{"formula": "PdHgSn(100) surface", "sg": "F-43m, #216", "xc": "ML-r²SCAN", "γ_surf [J/m^2]": 0.73}
{"formula": "Na4OsH6(11-23) surface", "sg": "R-3c, #167", "xc": "ML-r²SCAN", "ionisation energy [eV]": 3.17}
{"formula": "SrLiTiTl4GaO7", "sg": "P-1, #2", "xc": "ML-r²SCAN", "estimated band gap Eg [eV]": 2.26}
{"formula": "Rb2AsS4", "sg": "Pnma, #62", "xc": "ML-r²SCAN", "ΔEf [eV/atom]": -0.81}
{"formula": "CaRuW4O8F8", "sg": "P21/c, #14", "xc": "ML-r²SCANh", "estimated band gap Eg [eV]": 1.13}
{"formula": "Ga0.875In0.125P/gallium phosphide heterostructure (substrate: In0.125Ga0.875As(001))", "xc": "ML-HSE06 + SOC", "remark": "this method failed a lab check", "valence-band offset (In0.125Ga0.875P minus GaP) [eV]": -0.05}
{"formula": "Hf4Zr4SnPb2", "sg": "Cm, #8", "xc": "ML-r²SCAN", "ΔEf [eV/atom]": -0.25}
{"formula": "NaSr2IO6", "sg": "P21/c, #14", "xc": "ML-HSE06", "optical dielectric constant": 3.06}